Estimated by a model fitted to DFT

Ba₃P₁₄ (010) [P2₁/c] covered by In (001) [I4/mmm] / surrogate r2SCAN+rVV10 (remark: this method failed a lab check: work of separation) / work of separation 0.51 J/m²
SnS (100) [Pnma] covered by CaCrO₄ (101) [I4₁/amd] / surrogate r2SCAN+rVV10 / work of separation 0.41 J/m²
TiSi₂ (010) [Cmcm] covered by Ag (111) [Fm3̄m] / surrogate r2SCAN+rVV10 / work of separation 2.31 J/m²
NiSi (011) [Pnma] covered by Sc₂C (011̄1) [P3̄m1] / surrogate r2SCAN+rVV10 / work of separation 3.03 J/m²